{"formula": "non-crystalline Ca0.39B0.31Si0.3O1.455", "xc": "ML-r²SCAN with HSE06's shift", "remark": "a learned potential made the glass; this method failed a lab check", "predicted Tauc gap [eV]": 6.6}
{"formula": "Ca4P2O (001) covered by HfRu (110)", "xc": "ML-r²SCAN+rVV10", "remark": "this method failed a lab check", "work of separation [J/m²]": 1.6}
{"formula": "HfBa3F10", "sg": "Cmcm, no. 63", "case": "Nd atom occupying a Ba lattice site, in the growth that favours it most", "xc": "ML-r²SCAN with HSE06 band edges", "remark": "further charges may be stable", "formation energy with Fermi level in mid gap [eV]": -2.0}
{"formula": "BaAgSb (10-12) covered by Pt2B (0001), coincidence cell 2", "xc": "ML-r²SCAN+rVV10", "remark": "this method failed a lab check", "work of separation [J/m²]": 2.1}
{"formula": "Ti(0001) on LaInO3(100) (orthorhombic perovskite structure)", "xc": "ML-r²SCAN+rVV10 with HSE06 band edges", "electron barrier [eV]": 0.6}
{"formula": "non-crystalline In0.64Al0.21Ga0.1Sn0.05O1.525", "xc": "ML-r²SCAN+rVV10", "remark": "a learned potential made the glass", "formation energy [eV/atom]": -2.1}
{"formula": "non-crystalline Si0.71Zr0.16Al0.13O1.935", "xc": "ML-r²SCAN with HSE06's shift", "remark": "a learned potential made the glass; this method failed a lab check", "predicted Tauc gap [eV]": 5.9}
{"formula": "non-crystalline Si0.62Zr0.26B0.12OxNy (N/(N+O) = 0.35)", "xc": "ML-r²SCAN with HSE06's shift", "remark": "a learned potential made the glass; this method failed a lab check", "predicted Tauc gap [eV]": 4.0}
{"formula": "RuRh2V", "sg": "P4/mmm, no. 123", "xc": "ML-r2SCAN", "predicted band gap [eV]": 0.0}
{"formula": "AlBi25O39", "sg": "P1, no. 1", "case": "Si atom occupying an Al lattice site", "xc": "ML-HSE06", "remark": "further charges may be stable", "transition level above valence band (0/-1) [eV]": 3.3}
{"formula": "MoTi3N", "sg": "Pm-3m, no. 221", "case": "(110) surface", "xc": "ML-r2SCAN", "surface energy [J/m²]": 2.5}
{"formula": "MgSe2", "sg": "Pa-3", "xc": "ML-HSEsol", "remark": "without LO-TO splitting", "top optical phonon [cm⁻¹]": 299}
{"formula": "Ag6Gd5Li9Sb10", "sg": "Pbca, no. 61", "xc": "ML-HSEsol", "predicted band gap [eV]": 0.4}
{"formula": "monolayer WS2 on NbC(100)", "xc": "ML-r²SCAN+rVV10", "unrelaxed work of separation [J/m²]": 0.6}
{"formula": "BaSe (100) grown on KBr (100), coincidence cell 2", "xc": "ML-r²SCAN+rVV10 with HSE06 band edges", "valence offset (film less substrate) [eV]": 1.9}
{"formula": "PtNb2C", "sg": "P63/mmc, no. 194", "case": "(10-12) surface", "xc": "ML-r2SCAN", "work function [eV]": 3.7}
{"formula": "BaxPb1−xSnO3 (x = 0.5)/NaTaO3 heterojunction grown on SrTiO3(001)", "xc": "an ML model of a dielectric-dependent hybrid + spin-orbit coupling", "remark": "this method failed a lab check", "hole barrier from the first layer into the second [eV]": 0.6}
{"formula": "SnHgCu2S4", "sg": "I-42m, no. 121", "xc": "ML-r2SCAN", "mean linear thermal expansion at 300 K [ppm/K]": 10}
{"formula": "AuCdNaTe2", "sg": "Pccm, no. 49", "xc": "ML-G0W0 with spin-orbit coupling", "predicted band gap [eV]": 2.1}
{"formula": "Cr3La2O12", "sg": "Pbcn, no. 60", "case": "vacant O site", "xc": "ML-r²SCAN with HSE06 band edges", "remark": "further charges may be stable", "transition level above valence band (+1/0) [eV]": 3.7}
{"formula": "Ni(001) on LaPO4(010) (monazite structure)", "xc": "ML-r²SCAN+rVV10", "remark": "this method failed a lab check", "work of separation [J/m²]": 0.8}
{"formula": "PtGa2", "sg": "P63/mmc", "case": "(10-12) surface", "xc": "ML-r2SCAN", "surface energy [J/m²]": 1.0}
{"formula": "Mn5AgAs2", "sg": "Pmmn", "case": "Ag and Mn on each other's sites, charge: 0", "xc": "ML-r²SCAN+rVV10", "energy to exchange two nearby atoms [eV]": 0.2}
{"formula": "PaZnGe", "sg": "Pnma", "xc": "ML-r²SCAN, from the Fermi surface", "mean plasma frequency [eV]": 1.8}
{"formula": "amorphous Si68B16Al10Ti6 oxide", "xc": "ML-r²SCAN with HSE06's shift", "remark": "a learned potential made the glass; this method failed a lab check", "predicted Tauc gap [eV]": 5.0}
{"formula": "AcTe3", "sg": "P21/m", "case": "(001) surface", "xc": "ML-r²SCAN+rVV10", "surface energy [J/m²]": 0.2}
{"formula": "HfN on Ga2AsP(110)", "xc": "ML-r2SCAN", "interface energy [J/m²]": 1.3}
{"formula": "PdH2TeO6", "sg": "P1", "xc": "ML-G0W0 with spin-orbit coupling", "predicted band gap [eV]": 2.8}
{"formula": "GaAs1−xSbx (x = 0.625)/InxGa1−xAs (x = 0.125) heterojunction grown on InP(001)", "xc": "ML-HSE06 + spin-orbit coupling", "remark": "this method failed a lab check", "hole barrier from the first layer into the second [eV]": 0.4}
{"formula": "CHN5O2", "sg": "P21, no. 4", "xc": "ML-r²SCAN+rVV10", "energy of formation [eV per atom]": 0.1}
{"formula": "Ba3Ru on amorphous SiO2", "xc": "ML-r2SCAN", "remark": "a learned potential made the glass", "unrelaxed work of separation [J/m²]": 2.4}
{"formula": "Re3Sn/a-HfSiO4 stack", "xc": "ML-r2SCAN", "remark": "a learned potential made the glass; this method failed a lab check", "effective work function [eV]": 4.7}